- Ba3Zn3CuSn2Au6 [P-31m]: ML-r²SCAN minimum principal-axis bare plasma energy ħω_p,min 2.6 eV
- Ir2PSn [Pmn21]: ML-r²SCAN minimum principal-axis bare plasma energy ħω_p,min 2.3 eV
- monoclinic Ni₂AuZn₆ [C2/m, no. 12]: ML-r²SCAN minimum principal-axis bare plasma energy ħω_p,min 5.9 eV
- tetragonal Y₂MgAg₄Al₃ [P-4m2, no. 115]: ML-r²SCAN minimum principal-axis bare plasma energy ħω_p,min 4.7 eV
- hexagonal SrRhAl₉ [P6₃/mmc, no. 194]: ML-r²SCAN minimum principal-axis bare plasma energy ħω_p,min 3.8 eV
- tetragonal MgLa₃In₂ [P4/mmm, no. 123]: ML-r²SCAN minimum principal-axis bare plasma energy ħω_p,min 2.2 eV
- orthorhombic ruthenium diboride: ML-r²SCAN minimum principal-axis bare plasma energy ħω_p,min 3.0 eV
- LaNi2Cu4 [I4/mmm]: ML-r²SCAN minimum principal-axis bare plasma energy ħω_p,min 3.2 eV
- monoclinic Sr₄CaAg [C2/c, no. 15]: ML-r²SCAN minimum principal-axis bare plasma energy ħω_p,min 2.2 eV
- orthorhombic Cu₂Au₆AlSi [Immm, no. 71]: ML-r²SCAN minimum principal-axis bare plasma energy ħω_p,min 5.6 eV
- trigonal Mo₂Rh₃Al [P-3m1, no. 164]: ML-r²SCAN minimum principal-axis bare plasma energy ħω_p,min 3.7 eV
- tetragonal SrAg₄In₄ [P4₂/nmc, no. 137]: ML-r²SCAN minimum principal-axis bare plasma energy ħω_p,min 4.4 eV
- hexagonal LuHfAu [P6₃/mmc, no. 194]: ML-r²SCAN minimum principal-axis bare plasma energy ħω_p,min 2.5 eV
- tetragonal SrNi₂Al₉ [I4₁/amd, no. 141]: ML-r²SCAN minimum principal-axis bare plasma energy ħω_p,min 2.9 eV
- orthorhombic Sc₅Ni₂Al₄ [Pbam, no. 55]: ML-r²SCAN minimum principal-axis bare plasma energy ħω_p,min 1.7 eV
- orthorhombic Zn₅Sn₂Si₂ [Cmce, no. 64]: ML-r²SCAN minimum principal-axis bare plasma energy ħω_p,min 3.5 eV
- Mg15AlIn6Pd2Au12 [Immm]: ML-r²SCAN minimum principal-axis bare plasma energy ħω_p,min 5.5 eV
- tetragonal MgCu₂Ga₂ [P4/mbm, no. 127]: ML-r²SCAN minimum principal-axis bare plasma energy ħω_p,min 5.9 eV
- tetragonal Y₄Pt₁₅Tl [P4/mmm, no. 123]: ML-r²SCAN minimum principal-axis bare plasma energy ħω_p,min 2.9 eV
- DyRuGe2 [Cmcm]: ML-r²SCAN minimum principal-axis bare plasma energy ħω_p,min 2.9 eV
- orthorhombic Ba₄Ti₂IrPdN₂ [Pmmm, no. 47]: ML-r²SCAN minimum principal-axis bare plasma energy ħω_p,min 1.0 eV
- monoclinic Sr₂As [C2/m, no. 12]: ML-r²SCAN minimum principal-axis bare plasma energy ħω_p,min 0.7 eV
- monoclinic Ga₂MgRhO₄ [P2₁, no. 4]: ML-r²SCAN minimum principal-axis bare plasma energy ħω_p,min 0.1 eV
- triclinic ZrMn₁₁B [P1, no. 1]: ML-r²SCAN minimum principal-axis bare plasma energy ħω_p,min 1.0 eV
- orthorhombic HfMg₂Ni₆ [Pbam, no. 55]: ML-r²SCAN minimum principal-axis bare plasma energy ħω_p,min 2.5 eV
- trigonal W₂Cu₃Zn [P-3m1, no. 164]: ML-r²SCAN minimum principal-axis bare plasma energy ħω_p,min 3.8 eV
- tetragonal ScZr₂Zn [P4mm, no. 99]: ML-r²SCAN minimum principal-axis bare plasma energy ħω_p,min 2.2 eV
- Ta2Tb3Al [P4/mmm]: ML-r²SCAN minimum principal-axis bare plasma energy ħω_p,min 2.1 eV
- BaZnAl2 [P-3m1]: ML-r²SCAN minimum principal-axis bare plasma energy ħω_p,min 3.2 eV
- BaPt3Si [P4mm]: ML-r²SCAN minimum principal-axis bare plasma energy ħω_p,min 3.1 eV
- rhombohedral MnIn₃Ga₃FePt [R3m, no. 160]: ML-r²SCAN minimum principal-axis bare plasma energy ħω_p,min 3.2 eV
- tetragonal Al₂NbRu [P4/mmm, no. 123]: ML-r²SCAN minimum principal-axis bare plasma energy ħω_p,min 4.5 eV